Machine-learning estimates, not calculations

1. wurtzite GaN (P63mc), complex of the H_i defect and an interstitial Li atom at nearest-neighbour separation: ML-HSE06 (remark: shallow levels aren't counted) +2/0 level, VBM-referenced 2.21 eV
2. polar orthorhombic HfO2, Ta on the Hf site paired with Ti replacing a Hf atom: ML-estimated HSE06 (remark: shallow levels aren't counted) +2/+1 thermodynamic level (from VBM) 0.38 eV